Approximate values from a learned model for known or invented materials.

We ran ML-r2SCAN+rVV10 on a film of TiAl(101) on fluorite-type SrF2(110) (remark: this method failed a lab check) and found that its work of separation W_sep is 0.7 J m-2. We ran ML-r2SCAN with HSE06 band edges on interstitial Hg in Hg3IrO6 (R-3c) (remark: further charges may be stable) and found that its transition level ε(0/-) measured from the VBM is 1.6 eV. When amorphous lanthanum aluminum oxide (Al/(La+Al) = 0.38) is calculated with ML-r2SCAN with HSE06's shift (remark: a learned potential made the glass; this method failed a lab check), the estimated E_Tauc is 5.4 eV. We ran ML-r2SCAN+rVV10 on a-SnGaSiZnOx (Sn:Ga:Si:Zn = 74:13:9:4) (remark: a learned potential made the glass) and found that its Young's modulus is 121 GPa. We ran ML-r2SCAN with HSE06 band edges on a substitutional F impurity at the S site in AgCuHgGeS4 (I-4) (remark: further charges may be stable) and found that its transition level ε(+/0) measured from the VBM is 1.0 eV. When Y3Ag2Mo2Pd2 (Cmmm) is calculated with ML-r2SCAN, the estimated energy band gap is 0.0 eV. We ran ML-HSE06 + SOC on In0.375Al0.125Ga0.5As0.375Sb0.625/In0.1875Ga0.8125P0.5Sb0.5, (001) orientation, at the in-plane lattice constant of Al0.8125Ga0.1875Sb (remark: this method failed a lab check) and found that its conduction band offset (In0.1875Ga0.8125P0.5Sb0.5 relative to In0.375Al0.125Ga0.5As0.375Sb0.625) is 0.1 eV. We ran ML-HSE06 on FePt5Sn (P4/mmm) and found that its estimated energy band gap is 0.0 eV. When Ba2Sr4V3N9 (P3) is calculated with ML-GW (G0W0@r2SCAN), the estimated energy band gap is 3.1 eV. We ran ML-r2SCAN on Sc(HSO2)3 (R3m) and found that its electron effective mass is 3 m₀. When CoUSe3 (Cmcm) is calculated with ML-r2SCAN, the ΔEf is -1.0 eV atom⁻¹. We ran ML-r2SCAN on Sn/Pt site exchange in ZnSnPt2 (Pmma) (charge: 0) and found that its formation energy of a close antisite pair is 1.8 eV. When TaV2O6(PO4) (P4/n) is calculated with ML-r2SCAN+U (remark: without LO-TO splitting), the highest-frequency Γ mode without LO–TO splitting is 1143 cm⁻¹. We ran ML-r2SCAN on the Nb3Pt/Si(111) contact, with segregated Pt and found that its interfacial energy per unit area (γ_int) is -0.2 J m-2. We ran ML-r2SCAN with HSE06 band edges on the MgIn/ZnTe(001) contact (remark: this method failed a lab check) and found that its n-SBH is 0.8 eV. When interstitial Te in CdZnTe2 (Pmc21) is calculated with ML-r2SCAN with HSE06 band edges (remark: further charges may be stable), the transition level ε(+/0) measured from the VBM is 0.3 eV. We ran ML-r2SCAN with HSE06 band edges on La on Ba's site in SrBaGe (Pnma) (remark: further charges may be stable) and found that its transition level ε(+/0) measured from the VBM is 0.5 eV. When a Tl3B3S10(1-10) slab (P-1) (from the bulk band edges) is calculated with ML-r2SCAN+rVV10, the ionization potential is 5.2 eV. We ran ML-r2SCAN with HSE06 band edges on Sb on In's site in InSbO4 (C2/m) (remark: further charges may be stable) and found that its transition level ε(0/-) measured from the VBM is 3.4 eV. When a film of In(101) on M′-fergusonite-type YTaO4(−111) is calculated with ML-r2SCAN+rVV10 with HSE06 band edges, the n-SBH is 1.4 eV. When NaBaP3O9·3H2O (P-1) is calculated with ML-r2SCAN+U and HSE06, the electronic contribution to the dielectric constant is 2.3. When a Mg3Ni2AuIn3(10-12) slab (P-62m) is calculated with ML-r2SCAN, the E_surf is 0.9 J m-2. When a Sb13Ge2(023) slab (P-1) is calculated with ML-r2SCAN, the work function Φ is 4.5 eV. We ran ML-r2SCAN+U and HSE06 on CuMn3F8 (P1) and found that its static dielectric constant is 8. When CaWO4(001) on top of ScNiBi(110) is calculated with ML-r2SCAN+rVV10 with HSE06 band edges, the valence band offset (CaWO4 relative to ScNiBi) is -5.0 eV. When the Y2C/AlGaAs2(110) contact is calculated with ML-r2SCAN with HSE06 band edges (remark: this method failed a lab check), the n-SBH is 0.6 eV. We ran ML-r2SCAN on Sr2InSe4 (P-1) and found that its electron effective mass is 0.7 m₀. We ran ML-HSE06 on a substitutional Pd impurity at the Sc site in Au3ScO6 (P-1) (remark: further charges may be stable) and found that its transition level ε(+/0) measured from the VBM is 0.7 eV. When a LaNi6Se2(112) slab (P4/mmm) is calculated with ML-r2SCAN, the work function Φ is 4.0 eV. When monolayer WSi2N4 supported on Rh(110) is calculated with ML-r2SCAN+rVV10, the energy per unit area to separate the interface into unrelaxed slabs is 0.8 J m-2. When a CaFe4Sb12(110) slab (I-43m) is calculated with ML-r2SCAN, the work function Φ is 4.5 eV. When the (0001) surface of CaHfGe2 (R-3m) is calculated with ML-r2SCAN+rVV10, the work function Φ is 2.2 eV.